Estimated by a model fitted to DFT

formula, system, method, migration barrier [eV]
polar orthorhombic HfO2, "migration of the N_O–V_O pair, charge state +1", estimated r2SCAN meta-GGA, 1.41
corundum Al2O3, "rhenium hopping between interstitial positions, charge state +1", ML-estimated r2SCAN meta-GGA, 3.52
ZnSe, "antimony hopping between interstitial positions, charge state +1", surrogate r2SCAN meta-GGA, 0.64
ordered crystalline InGaZnO4, "phosphorus hopping between interstitial positions, charge state +1", estimated r2SCAN meta-GGA, 1.15
zircon-type HfSiO4, "migration of the Br_O–V_O pair, charge state +3", ML-predicted r2SCAN meta-GGA, 3.14
Si, "migration of the W_Si–V_Si pair, charge state -1", estimated HSE06 hybrid DFT, 1.96
wurtzite BeO, "migration of the W_Be–V_Be pair, charge state +2", estimated r2SCAN meta-GGA, 2.97